# Machine-learning estimates for known or invented materials (not simulated directly)

Crystal, Space group, Method, Interband ε2 (0.75 eV)
Sr6PtNi5, #65, ML-r2SCAN, 34
Pr2Ni2In, #127, ML-r2SCAN+rVV10, 53
MgNiCo, #62, ML-r2SCAN, 55
CaMgZn2Sn, #107, ML-r2SCAN, 15
ScAg3Zn8, P3m1, ML-r2SCAN, 74
Na3Y14CS5O12, #86, ML-r2SCAN, 10
Ba20Mg3Ga8Rh, P-4m2, ML-r2SCAN, 33
Ti6TaZr5, #71, ML-r2SCAN, 57
CsCo3Cu2, #62, ML-r2SCAN, 27
YBrGe, #189, ML-r2SCAN, 7
DyCuAl, #189, ML-r2SCAN, 37
Rh2Pt4Sb, C2/m, ML-r2SCAN, 95
SrAu2ZrAl, #119, ML-r2SCAN, 33
Sm3Mn10Al5, #97, ML-r2SCAN, 46
Co2Ni3IrAu3, #129, ML-r2SCAN, 70
Ti3ScMn2, #123, ML-r2SCAN, 44
ScMnSi, P-6m2, ML-r2SCAN, 31
ErPd3As2, #65, ML-r2SCAN, 40
Cr2Ir3Sn, #225, ML-r2SCAN, 40
Hf2PTe6, #12, ML-r2SCAN+rVV10, 14
Ni4Zn4As4H, Cm, ML-r2SCAN, 32
Sr3Al2PtO9, #164, ML-r2SCAN+U, 8
Mo5Si2As, #140, ML-r2SCAN, 72
TiNbFeMg, #216, ML-r2SCAN, 51